Q: What does ML-DFT (r2SCAN) give for intermetallic BaScZn2 (P4/mmm)?
A: The shear modulus μ is 24.7 GPa.

Q: What does ML-DFT (r2SCAN) give for amorphous Ge21Ga19As3Se57 (remark: a learned potential made the glass)?
A: The DC dielectric constant is 13.7.

Q: What does ML-r²SCAN+rVV10 give for paracostibite (CoSSb) (remark: without LO-TO splitting)?
A: The highest optical phonon frequency at Γ is 374 1/cm.

Task: estimate the ML-DFT (r2SCAN) result for Pt in W at 550 K.
Answer: grain boundary segregation free energy -1.75 eV

Q: What does ML-r²SCAN+U give for MgCrO3 (magnesium chromium oxide) (Pnma)?
A: The K0 is 208 GPa.

Task: estimate the ML-r²SCAN+rVV10 result for Mg2Be6Te2W2S11 (Pmn21).
Answer: K0 70 GPa

Q: What does ML-DFT (r2SCAN) give for (Ga,Yb)Ox-inserted amorphous SiO2/HfO2 (inserted cations: 50% Ga, 50% Yb) (remark: a learned potential made the glass; this method failed a lab check; the HfO2 is largely crystalline)?
A: The change in threshold voltage is -0.069 V.

Task: estimate the ML-DFT (r2SCAN) result for the (01-11) surface of YVFeNi5Ir6 (P-3m1).
Answer: vacuum work function 4.48 eV

Task: estimate the ML-DFT (r2SCAN) result for intermetallic LaAg2Cu4 (I4/mmm).
Answer: shear modulus μ 28.4 GPa

Task: estimate the ML-DFT (r2SCAN) result for As4In2Ir8Sb3Sr2Ta3 (P3221).
Answer: electron band mass 0.52 m_e

Task: estimate the ML-r²SCAN, quasi-harmonic to first order result for ordered Sn0.5Ge0.5As (Ima2).
Answer: αV/3 at 300 K (r2SCAN) 12.9 ppm/°C

Task: estimate the ML-r²SCAN+rVV10 result for the Al2CdN4Si(0 1 0) surface (Pc).
Answer: surface energy per unit area 2.22 J/m2